A machine-learned model estimated all of the following values to approximate the stated functional; they are not calculations or measurements. Some random noise has been added.

Question: For Cl on O's site next to interstitial S in wurtzite BeO (P63mc), what is the Eb (neutral defects, positive if bound) in ML-predicted HSE06? Answer: 4.3 eV.
For the hafnium-titanium pair (Hf<sub>i</sub>–Ti<sub>i</sub>) in zinc-blende gallium monophosphide, the association energy (neutral defects, positive if bound) expected from ML-predicted HSE06 is 1.2 eV.
The predicted pairing energy for neutral pair from neutral constituents (positive means attraction) for a nearest-neighbor Pt_Zn–Ta_Zn pair in ZnSe, using ML-predicted HSE06, is 2.4 eV.
According to ML-predicted HSE06, the binding energy (positive if they attract) (between neutral defects) for a vacancy of O next to Ru on Ce's site in ceria (CeO2) (Fm-3m) equals 0.5 eV.
Result for the Fe_W substitutional defect adjacent to one palladium atom adsorbed on the sheet in 1L WSe2 (remark: all defects neutral), ML-predicted HSE06 level, defect-defect binding energy: about 1.8 eV.
As for P on N's site next to interstitial H in wurtzite AlN (P63mc), the E_bind (isolated defects minus complex) for neutral pair from neutral constituents with ML-predicted HSE06 comes out at about 1.4 eV.
Result for silver at the aluminum position adjacent to bromine at the arsenic position in AlAs, ML-predicted HSE06 level, binding energy (neutral pair from neutral constituents, > 0 is attractive): about 2.65 eV.
Result for a pair made of a Pt dopant on an Al site and an Al vacancy in θ-Al₂O₃ (C2/m), ML-predicted HSE06 level, binding energy E_b for neutral pair from neutral constituents (energy cost of separating the pair): 1.83 eV.
